Machine-learning estimates, not calculations

According to ML-r²SCAN+rVV10, Pnma FeB(001) on P63mc MoN(10-10) has a work per unit area to separate the interface into two free surfaces of 4.02 J/m2.

At the ML-r²SCAN+rVV10 level, P4/mmm TiAl (001) grown on Fm-3m Au (100) shows a work per unit area to separate the interface into two free surfaces of 4.88 J/m2.